ML-RPBE predicts that the (001) surface plane of Y5AsTe4 (I4/mmm) has an adsorption energy of Cl by RPBE of -1.36 eV.